Approximate values: calculated results with some random noise added.

For reference, the approximate r²SCAN lowest energy found relative to the nearest-neighbour configuration for defects 4.63 Å apart in charge state -2 for a nitrogen–scandium defect pair (N_O–Sc_Zr) in baddeleyite (zirconia) is -0.1 eV.
According to approximate r²SCAN, the lowest energy found relative to the nearest-neighbour configuration for defects 4.93 Å apart in charge state -2 for P on Se's site next to P on Se's site in 2H-WSe2 (P63/mmc) (remark: P_Se–P_Se(-2) has its parts in two layers) equals about 0.1 eV.
System: a beryllium–vacancy defect pair (Be_Al–V_As) in aluminum arsenide; functional: approximate r²SCAN; lowest energy found relative to the nearest-neighbour configuration for defects 4.71 Å apart in charge state +2: 0.4 eV.
With approximate r²SCAN, the lowest energy found relative to the nearest-neighbour configuration for defects 4.2 Å apart in charge state -1 for a nitrogen–titanium defect pair (N_O–Ti_Hf) in HZO (Pc, atomically ordered alloy) is 0.2 eV.
With exchange and correlation described by approximate r²SCAN, the lowest energy found relative to the nearest-neighbour configuration for defects 3.56 Å apart in charge state +2 for a fluorine–hafnium defect pair (F_O–Hf_Al) in α-alumina (R-3c) is about -0.17 eV.
Applied to a boron–zinc defect pair (B_Ga–Zn_Ga) in gallium nitride, approximate r²SCAN gives the lowest energy found relative to the nearest-neighbour configuration for defects 4.5 Å apart in charge state -1 as 0.10 eV.
For the lowest energy found relative to the nearest-neighbour configuration for defects 4.47 Å apart in charge state -3 of a carbon–yttrium defect pair (C_O–Y_Zr) in monoclinic zirconia (P2_1/c), approximate r²SCAN yields -0.48 eV.
For a system consisting of a carbon–sulfur defect pair (C_N–S_N) in c-boron nitride, the approximate r²SCAN lowest energy found relative to the nearest-neighbour configuration for defects 3.61 Å apart in charge state 0 is about 0.2 eV.
For an indium–oxygen divacancy (V_In–V_O) in bixbyite indium oxide (Ia-3), we find the approximate r²SCAN lowest energy found relative to the nearest-neighbour configuration for defects 4.31 Å apart in charge state -1 to be 0.9 eV.
With the approximate r²SCAN functional, the lowest energy found relative to the nearest-neighbour configuration for defects 5.91 Å apart in charge state +3 for a phosphorus–tin defect pair (P_In–Sn_In) in indium phosphide works out to -0.37 eV.
The value we adopt for the approximate r²SCAN lowest energy found relative to the nearest-neighbour configuration for defects 4.6 Å apart in charge state -1 of an oxygen–tantalum defect pair (O_S–Ta_W) in 2H-tungsten disulfide is about -0.18 eV.
Based on approximate r²SCAN, the lowest energy found relative to the nearest-neighbour configuration for defects 5.08 Å apart in charge state -2 for a niobium–phosphorus defect pair (Nb_Mo–P_S) in 2H-molybdenum disulfide (P6_3/mmc) is estimated at about -0.38 eV.
The approximate r²SCAN lowest energy found relative to the nearest-neighbour configuration for defects 3.9 Å apart in charge state +2 for Al on Sc's site next to a vacancy of O in cubic Sc2O3 (Ia-3) is about 0.8 eV.
We consider a carbon–fluorine defect pair (C_O–F_O) in monoclinic hafnium oxide, for which the approximate r²SCAN lowest energy found relative to the nearest-neighbour configuration for defects 4.81 Å apart in charge state -1 is 0.21 eV.
